These calculated values have been blurred a little, so none is exact

We ran approximate HSE06 hybrid DFT on the (F_O–Mg_Hf) defect complex in monoclinic hafnium oxide and found that its binding energy Eb (neutral pair from neutral constituents, positive = bound) is 4.3 eV.
We ran approximate HSE06 hybrid DFT on Be on In's site next to Se on P's site in zinc-blende InP (space group F-43m) and found that its binding energy Eb (neutral pair from neutral constituents, positive = bound) is 1.63 eV.
When the (C_N–F_i) defect complex in GaN (gallium nitride) is calculated with approximate HSE06 hybrid DFT (remark: C_N–F_i can rearrange into a lower defect; F_i can rearrange into a lower defect), the binding energy Eb (neutral pair from neutral constituents, positive = bound) is 2.51 eV.
When the (Si_Al–H_i) defect complex in AlAs (aluminum arsenide) is calculated with approximate HSE06 hybrid DFT, the binding energy Eb (Si_Al (q = +1) + H_i (q = +1) -> (Si_Al–H_i) (q = +2), positive = bound) is -0.32 eV.
We ran approximate HSE06 hybrid DFT on the (Sn_Ga–V_In) defect complex in InGaZnO4 (IGZO) (space group P2/m, monoclinic) (modeled as an ordered alloy) (remark: Sn_Ga–v_In(+2) can rearrange into a lower defect; the host may rearrange around Sn_Ga–v_In(+2); a lower state of Sn_Ga–v_In(+2) may be missing; Sn_Ga–v_In can rearrange into a lower defect; the host may rearrange around v_In(0)) and found that its binding energy Eb (Sn_Ga (q = +1) + V_In (q = 0) + h⁺ -> (Sn_Ga–V_In) (q = +2), positive = bound) is 0.46 eV.
We ran approximate HSE06 hybrid DFT on the (Be_Ga–Be_Ga) defect complex in GaSb (gallium antimonide) and found that its binding energy Eb (neutral pair from neutral constituents, positive = bound) is 0.15 eV.
We ran approximate HSE06 hybrid DFT on the (P_Si–Sb_Si) defect complex in Si (silicon) and found that its binding energy Eb (P_Si (q = +1) + Sb_Si (q = +1) + e⁻ -> (P_Si–Sb_Si) (q = +1), positive = bound) is -0.14 eV.
We ran approximate HSE06 hybrid DFT on C on N's site next to Mg on Si's site in β-Si3N4 (space group P63/m) (remark: C_N–Mg_Si can rearrange into a lower defect) and found that its binding energy Eb (C_N (q = 0) + Mg_Si (q = -2) -> (C_N–Mg_Si) (q = -2), positive = bound) is -0.96 eV.
We ran approximate HSE06 hybrid DFT on the (Be_C–Ge_C) defect complex in C (carbon) (space group Fd-3m, cubic) and found that its binding energy Eb (Be_C (q = 0) + Ge_C (q = 0) -> (Be_C–Ge_C) (q = 0), positive = bound) is 3.27 eV.
When the (Al_Mg–B_Mg) defect complex in MgO (magnesium oxide) is calculated with approximate HSE06 hybrid DFT (remark: Al_Mg–B_Mg can rearrange into a lower defect), the binding energy Eb (neutral pair from neutral constituents, positive = bound) is 1.23 eV.
When the (Si_In–V_O) defect complex in bixbyite indium oxide is calculated with approximate HSE06 hybrid DFT, the binding energy Eb (Fermi level at the conduction band minimum, positive = bound) is 0.65 eV.
We ran approximate HSE06 hybrid DFT on C on Si's site next to a vacancy of Si in 4H-SiC (space group P63mc) (remark: C_Si–v_Si can rearrange into a lower defect; v_Si can rearrange into a lower defect) and found that its binding energy Eb (C_Si (q = 0) + V_Si (q = -3) -> (C_Si–V_Si) (q = -3), positive = bound) is -0.19 eV.
We ran approximate HSE06 hybrid DFT on the (F_O–Zr_Si) defect complex in low quartz (silica) and found that its binding energy Eb (F_O (q = -1) + Zr_Si (q = 0) -> (F_O–Zr_Si) (q = -1), positive = bound) is 1 eV.
We ran approximate HSE06 hybrid DFT on the (C_N–C_N) defect complex in sinoite (disilicon dinitride oxide) and found that its binding energy Eb (neutral pair from neutral constituents, positive = bound) is 0.67 eV.
We ran approximate HSE06 hybrid DFT on N on B's site next to O on N's site in h-BN (space group P63/mmc) and found that its binding energy Eb (N_B (q = 0) + O_N (q = +1) -> (N_B–O_N) (q = +1), positive = bound) is 1.37 eV.
We ran approximate HSE06 hybrid DFT on the (S_N–Si_Al) defect complex in AlN (aluminum nitride) and found that its binding energy Eb (Fermi level in the middle of the gap, positive = bound) is -0.54 eV.
We ran approximate HSE06 hybrid DFT on the (Ca_Y–N_O) defect complex in C-type yttrium oxide and found that its binding energy Eb (Ca_Y (q = -1) + N_O (q = +3) -> (Ca_Y–N_O) (q = +2), positive = bound) is 1.5 eV.
When the (La_Zr–Sr_Zr) defect complex in baddeleyite (zirconia) is calculated with approximate HSE06 hybrid DFT (remark: the host may rearrange around La_Zr–Sr_Zr(0); the host may rearrange around Sr_Zr(0)), the binding energy Eb (neutral pair from neutral constituents, positive = bound) is 0.56 eV.
We ran approximate HSE06 hybrid DFT on the (N_O–H_i) defect complex in cuprite cuprous oxide and found that its binding energy Eb (N_O (q = -1) + H_i (q = +1) -> (N_O–H_i) (q = 0), positive = bound) is 2.27 eV.
We ran approximate HSE06 hybrid DFT on the (Ga_As–N_As) defect complex in GaAs (gallium arsenide) and found that its binding energy Eb (Ga_As (q = 0) + N_As (q = 0) -> (Ga_As–N_As) (q = 0), positive = bound) is 0.19 eV.
When the (In_Zn–V_O) defect complex in ZnO (zinc oxide) is calculated with approximate HSE06 hybrid DFT, the binding energy Eb (Fermi level in the middle of the gap, positive = bound) is -0.26 eV.
We ran approximate HSE06 hybrid DFT on the (Ga_Al–Ga_Al) defect complex in α-alumina (space group R-3c, rhombohedral) and found that its binding energy Eb (neutral pair from neutral constituents, positive = bound) is 0.33 eV.
When the (C_Ge–Sn_Ge) defect complex in Ge (germanium) is calculated with approximate HSE06 hybrid DFT, the binding energy Eb (neutral pair from neutral constituents, positive = bound) is -0.12 eV.
When the (V_As–H_i) defect complex in cubic boron arsenide (space group F-43m, cubic) is calculated with approximate HSE06 hybrid DFT (remark: v_As–H_i(0) can rearrange into a lower defect; v_As–H_i can rearrange into a lower defect; v_As(0) can rearrange into a lower defect), the binding energy Eb (neutral pair from neutral constituents, positive = bound) is 4.35 eV.
We ran approximate HSE06 hybrid DFT on Y on La's site next to a vacancy of La in hexagonal La2O3 (space group P-3m1) and found that its binding energy Eb (Y_La (q = 0) + V_La (q = -3) -> (Y_La–V_La) (q = -3), positive = bound) is -0.69 eV.
We ran approximate HSE06 hybrid DFT on the (C_Si–H_i) defect complex in zinc-blende Si0.5Ge0.5 (modeled as an ordered alloy) (remark: C_Si–H_i can rearrange into a lower defect; C_Si(0) can rearrange into a lower defect) and found that its binding energy Eb (C_Si (q = 0) + H_i (q = 0) -> (C_Si–H_i) (q = 0), positive = bound) is 1.3 eV.
When Al on Si's site next to F on O's site in HfSiO4 (space group I41/amd) is calculated with approximate HSE06 hybrid DFT, the binding energy Eb (Fermi level in the middle of the gap, positive = bound) is 1.02 eV.
When the (In_Sn–N_O) defect complex in rutile tin dioxide is calculated with approximate HSE06 hybrid DFT, the binding energy Eb (neutral pair from neutral constituents, positive = bound) is 0.27 eV.